{"formula": "IrGe2O6", "sg": "P42/mnm", "xc": "ML-r2SCAN, quasi-harmonic to first order", "direction-averaged linear expansion coefficient α_L(300 K) computed with the r2SCAN functional [ppm/°C]": 4}
{"formula": "YSb", "sg": "Cmcm", "xc": "ML-r2SCAN, quasi-harmonic to first order", "direction-averaged linear expansion coefficient α_L(300 K) computed with the r2SCAN functional [ppm/°C]": 11}